Within ML-HSE06, a Te self-interstitial in Ta6O13(TeO3)2 in P6_3/m, no. 176 (remark: further charges may be stable) is found to have an acceptor ionization energy (0/-) of 3.12 eV. amorphous Si28Ba4.1La2.6Al2.6O52N10.7 was studied in ML-r²SCAN with HSE06's shift (remark: a learned potential made the glass; this method failed a lab check), where its predicted Tauc-plot optical bandgap equals 5.61 eV. Within ML-r²SCAN and HSE06, CaSmAuO3Cl in P4/nmm, no. 129 is found to have a high-frequency relative permittivity of 4.89. amorphous indium-germanium-tellurium-sulfur (12 at.% In, 21 at.% Ge, 38 at.% Te and 29 at.% S) was studied in ML-r2SCAN (remark: a learned potential made the glass), where its ε_s equals 19.8. Within ML-r²SCAN+rVV10, ZrAlAs in Pnma, no. 62 is found to have an E_form of -0.80 eV/atom. Within ML-r2SCAN, La4Ga6O15 in Ima2 is found to have a high-frequency relative permittivity of 3.87. Within ML-r²SCAN+rVV10, amorphous In-Sn-Mg-O (cation ratio In:Sn:Mg = 68:17:15) (remark: a learned potential made the glass) is found to have a Young's modulus (Y) of 114 GPa. Within ML-r²SCAN+rVV10, MgHfI3Cl3 in R3, no. 146 is found to have a m_h of 1.71 m_e.